Surrogate-model predictions

## wurtzite BeO, -2 state of the Zr_Be–V_Be complex
ML-r2SCAN results
migration barrier: 2.49 eV

## HfZrO4 [Pc], interstitial B atom carrying total charge +1, ordered ferroelectric
estimated r2SCAN results
energy barrier for diffusion (excluding formation): 1.26 eV

## Co, F_Co + V_Co complex, hcp
ML-estimated r2SCAN results
diffusion barrier: 0.72 eV

## silicon, W atom at an interstitial site, q = +2
ML-estimated r2SCAN results
migration barrier: 1.63 eV

## AlN, Ta in interstitial configuration with charge 0, wurtzite
ML-predicted r2SCAN results
migration barrier: 1.62 eV

## TiO2 [P42/mnm], Ta on interstitial sites with charge +3, rutile
estimated r2SCAN results
migration barrier: 1.77 eV

## GeO2 [P3121], migration of interstitial B, α-quartz, charge +3
ML-predicted r2SCAN results
hopping barrier for long-range diffusion: 0.91 eV

## SiC, S in interstitial configuration, q = -2, 4H
surrogate HSE06 results
migration barrier: 1.54 eV

## SiGe, ordered as zinc blende (the real alloy is random), interstitial Fe atom in charge state +3
ML-r2SCAN results
diffusion barrier: 0.88 eV

## BN, Co in interstitial configuration in the +1 charge state, hexagonal
ML-r2SCAN results
kinetic barrier to long-range diffusion: 0.19 eV

## ZnTe, +1 state of Zr in interstitial configuration, zinc-blende
ML-HSE06 results
migration barrier: 1.68 eV

## hexagonal La2O3, Cl on O moving with a neighbouring V_O in the -1 charge state
ML-predicted r2SCAN results
hopping barrier for long-range diffusion: 2.65 eV

## Nb, substitutional O on the Nb sublattice diffusing with a Nb vacancy, bcc
ML-predicted r2SCAN results
hopping barrier for long-range diffusion: 1.02 eV

## HfSiO4, Mn interstitial in charge state +2, zircon-type
ML-predicted r2SCAN results
long-range migration barrier: 0.41 eV

## ZrSiO4 [I41/amd], S_int(+2), zircon-type
ML-predicted r2SCAN results
migration barrier: 1.4 eV

## C [Fd-3m], Zr in interstitial configuration [+1], diamond-cubic
ML-r2SCAN results
migration barrier: 2.93 eV

## ZrO2 [P42/nmc], interstitial Pd diffusion, tetragonal, charge 0
ML-estimated HSE06 results
migration barrier: 1.23 eV

## rock-salt TiC, vacancy-assisted Zn on C sites (with V_C)
surrogate r2SCAN results
energy barrier for diffusion (excluding formation): 4.7 eV

## Si3N4, interstitial Hf atom in the 0 charge state, β-phase
ML-estimated HSE06 results
migration enthalpy: 0.65 eV

## ZnS, mobile interstitial N with charge 0, zinc-blende
estimated r2SCAN results
rate-limiting migration barrier: 1.52 eV

## zinc-blende InP, S atom at an interstitial site in the +2 charge state
ML-HSE06 results
energy barrier for diffusion (excluding formation): 1.32 eV

## rutile SnO2, mobile interstitial In [+1]
ML-estimated r2SCAN results
long-range migration barrier: 0.78 eV

## Al2O3 [R-3c], migration of interstitial arsenic, corundum, charge +3
ML-HSE06 results
migration enthalpy: 3.02 eV

## ZnSe, Ta_int [0], zinc-blende
surrogate r2SCAN results
rate-limiting migration barrier: 1.21 eV

## zinc-blende AlAs, Co atom at an interstitial site in the +1 charge state
ML-predicted r2SCAN results
long-range migration barrier: 0.63 eV

## rhombohedral YOF, interstitially diffusing La carrying total charge +3
ML-predicted HSE06 results
activation energy for migration: 2.33 eV

## CdTe [F-43m], Ti in interstitial configuration, q = +2, zinc-blende
estimated r2SCAN results
diffusion barrier: 1.06 eV

## zinc-blende BAs, Nb_B-V_B pair in charge state +1
ML-estimated HSE06 results
activation energy for migration: 4.27 eV

## CaF2 [Fm-3m], Pt migration by the interstitial mechanism, fluorite-type, charge +2
surrogate r2SCAN results
migration energy: 2.12 eV

## β-Ga2O3, Ni_Ga with a neighbouring V_Ga, q = -2
ML-predicted HSE06 results
migration barrier: 2.33 eV

## rhombohedral LaAlO3, diffusing Au interstitials with charge +1
ML-predicted r2SCAN results
hopping barrier for long-range diffusion: 1.16 eV

## crystalline InGaZnO4, with Ga and Zn ordered in rows, 0 state of interstitial Co atoms
surrogate r2SCAN results
migration barrier: 0.46 eV